Calculated results with some random noise added

α-quartz SiO2 [P3221], Zr on Si's site next to interstitial F / approximate HSE06 (remark: Zr_Si–F_i can rearrange into a lower defect; F_i can rearrange into a lower defect) / complex binding energy for total charge -1: 0.54 eV
Si [Fd-3m], migration of interstitial Pt, diamond-cubic, charge 0 / approximate HSE06 / hopping barrier for long-range diffusion (in all three dimensions): 0.17 eV
zinc-blende GaP, N_P-S_P complex / approximate HSE06 (remark: the host may rearrange around N_P–S_P(-1)) / binding energy when E_F lies at the conduction band's bottom: 1.13 eV
InGaZnO4 [P2/m], complex of a vacancy on the In site and a V_O vacancy, an ordered alloy / approximate HSE06 / binding energy (positive if they attract) (v_In(-3) + v_O(+2) → v_In–v_O(-1)): 2.22 eV